Compound & Space group & Case & Theory & Specific surface energy [J/m²] \\
\hline
Bi$_{2}$KSc & P4/nmm & (103) slab & ML-r2SCAN & 0.39 \\